Learned estimates of DFT results (not first-principles results)

When orthorhombic Mg2ZrF8 [I222] is calculated with ML-r²SCAN and HSE06, the ε_∞ is 2.11.

We ran ML-r²SCAN+U on cubic Y3Bi5O12 [I2_13] and found that its formation energy per atom is -2.29 eV/atom.

When the tetragonal La2GeS (112) surface [P4/mmm] is calculated with ML-r²SCAN+rVV10, the surface energy γ is 0.91 J m⁻².

We ran ML-r²SCAN+rVV10 on LaBi (100) [Fm-3m] grown on Bi2Te3 (0001) [R-3m] (remark: this method failed a lab check) and found that its W_sep is 0.48 J m⁻².